# Estimates from a network trained on simulations for materials that may not exist (not calculations)

ML-r2SCAN+rVV10 run on NdGa2 (10-12) [P6/mmm]/WSe2 (0001) [P63/mmc] interface finished: closest atomic contact across the interface = 2.9 Å